Crystal; Space group; System; Theory; Result
thorium beryllium nitride Th2Be2N3; C2/m, monoclinic; (31-1) facet; ML-r²SCAN; surface energy 1.2 J/m²
Mo; P63/mmc; dilute Ir solute; ML-r²SCAN; heat of solution from its element -0.2 eV
Sr2Si3O8; C2/m, monoclinic; -; ML-HSE06; estimated band gap 5.9 eV
lead titanium fluoride PbTiF5; C2/c, monoclinic; neutral F vacancy, F-rich; ML-r²SCAN+U; formation energy 5.5 eV
mercury zinc selenide HgZnSe2; Pna2_1, orthorhombic; neutral Se vacancy, Se-rich; ML-r²SCAN+rVV10; formation energy 1.9 eV
scandium europium nitride Sc6Eu2N; C2/m, monoclinic; (112) facet; ML-r²SCAN; surface energy 1.0 J/m²
sodium tantalum oxide NaTa3O8; P-4m2, tetragonal; neutral O vacancy, O-rich; ML-r²SCAN; formation energy 5.6 eV
Ga2S3; Pnma; (100) surface, from the bulk band edges; ML-r²SCAN+rVV10; ionization potential 6.7 eV